{"formula": "amorphous SiO2/HfO2 with an oxide layer of 75% Al and 25% Gd", "xc": "ML-DFT (r2SCAN)", "remark": "a learned potential made the glass; this method failed a lab check; the HfO2 is largely crystalline", "Vth change [V]": -0.05}
{"formula": "a-SiO₂/a-HfO₂ interface with Nd–Ti oxide interlayer (cation ratio 50:50)", "xc": "ML-DFT (r2SCAN)", "remark": "a learned potential made the glass; this method failed a lab check; the HfO2 is largely crystalline", "Vth change [V]": -0.30}
{"formula": "a-SiO₂/sulfur oxide/a-HfO₂ heterostructure with an interlayer cation sheet density of 10.9×10¹⁴ cm⁻²", "xc": "ML-DFT (r2SCAN)", "remark": "a learned potential made the glass; this method failed a lab check; the HfO2 is largely crystalline", "Vth change [V]": -0.78}
{"formula": "a-SiO₂/a-HfO₂ interface with Li–Rb oxide interlayer (cation ratio 50:50)", "xc": "ML-DFT (r2SCAN)", "remark": "a learned potential made the glass; this method failed a lab check; the HfO2 is largely crystalline", "Vth change [V]": -1.61}